Cu3Al7O12 (space group P-31m, trigonal)
functional: ML-HSE
formation energy: -2.62 eV per atom

AlP/AlAs0.125Sb0.875 on GaSb(001)
functional: ML-HSE06 + SOC
remark: this method failed a lab check
hole barrier from the first layer into the second: -0.52 eV

ZrOs/β-Ga2O3(010) interface
functional: ML-r²SCAN with HSE06 band edges
remark: this method failed a lab check
electron barrier: 0.06 eV

amorphous Ta0.52La0.29Nb0.19O2.21
functional: ML-r²SCAN+rVV10
remark: a learned potential made the glass
density: 6.79 g/cm³

Y2CBr2 (space group Cmme)
functional: ML-r²SCAN+rVV10
formation energy: -1.53 eV per atom

Bi(0001) on CoO-ended PtCoO2(01−11) (delafossite structure)
functional: ML-r²SCAN+rVV10
remark: this method failed a lab check
work of separation: 1.20 J/m²

amorphous Sc0.73Hf0.19Al0.08O1.595
functional: ML-r²SCAN+rVV10
remark: a learned potential made the glass
formation energy: -3.73 eV/atom

ZnSiTiO5 (space group C2/c, monoclinic)
functional: ML-r²SCAN
bulk modulus: 152 GPa

amorphous SiSrYOxNy (Si:Sr:Y = 64:32:4, O:N = 68:32)
functional: ML-HSE
remark: a learned potential made the glass
predicted gap with tail states: 4.24 eV

ordered LaMg4.5Zn4.5Sb2 (space group P1, triclinic)
functional: ML-r²SCAN
bulk modulus: 55 GPa

Si4CdO8 (space group P-1)
functional: ML-r²SCAN
electronic permittivity by r2SCAN: 2.69

Bi(0001)–1L phosphorene interface
functional: ML-r²SCAN+rVV10 with HSE06 band edges
remark: this method failed a lab check
electron barrier: 0.48 eV

Sr4InZn (space group P4/mmm, tetragonal)
functional: ML-r²SCAN
plasma frequency: 3.19 eV

FeIr2SeS3 (space group R-3m)
functional: ML-r²SCAN+rVV10
predicted band gap: 0.42 eV

tetragonal RuO2(100) on rhombohedral InF3(0001)
functional: ML-r²SCAN+rVV10 with HSE06 band edges
remark: this method failed a lab check
electron barrier: 1.70 eV

Si14H15FO6 (space group P-1)
functional: ML-r²SCAN+rVV10
electron effective mass: 2.51 electron masses

SrSnO3/La0.5Y0.5Ga0.5Sc0.5O3 heterostructure, coherently strained to (001)-oriented LaScO3
functional: an ML model of a dielectric-dependent hybrid + SOC
remark: this method failed a lab check
hole barrier from the first layer into the second: -0.64 eV

amorphous As23Sb5Se37Si18Te17
functional: ML-r²SCAN+D3
remark: a learned potential made the glass
predicted gap without tail states: 1.60 eV

hexagonal Ho(10-10) on cubic K2S(111)
functional: ML-r²SCAN+rVV10 with HSE06 band edges
remark: this method failed a lab check; 4f levels left out
electron barrier: 0.06 eV

Sc7NbN8 (space group Fm-3m)
functional: ML-r²SCAN
phonon-limited resistivity at 300 K: 20.2 μΩ cm

ScAg/diamond(100) interface
functional: ML-r²SCAN with HSE06 band edges
remark: this method failed a lab check
electron barrier: 4.19 eV

Ti4SiN3 (10-10) (space group P63/mmc, hexagonal)
functional: an ML model of the study of adsorption in HSE06 (starting from r²SCAN's structures)
adsorption energy of O by HSE06: -1.50 eV

CuGe2BP4 (space group I-4), (110) surface
functional: ML-r²SCAN+rVV10
ionization energy: 5.29 eV

ZrN(100)–1L WS2 interface
functional: ML-r²SCAN+rVV10 with HSE06 band edges
remark: this method failed a lab check
electron barrier: 0.20 eV